Machine-learning estimates for materials that may not exist:

CaIr2P2 [P3221], Si on P's site
functional: ML-r2SCAN with HSE06 band edges
remark: further charges may be stable
acceptor level (-/0) above Ev: 0.00 eV

YScAu6S12 [P-4], Au interstitial
functional: ML-r2SCAN with HSE06 band edges
remark: further charges may be stable
acceptor level (-/0) above Ev: 1.52 eV

Cu2TiSe3 [C2/m], Al on Ti's site
functional: ML-r2SCAN with HSE06 band edges
remark: further charges may be stable
acceptor level (-/0) above Ev: 0.03 eV

CdSc2O4 [Fd-3m], interstitial O
functional: ML-r2SCAN with HSE06 band edges
remark: further charges may be stable
acceptor level (-/0) above Ev: 2.81 eV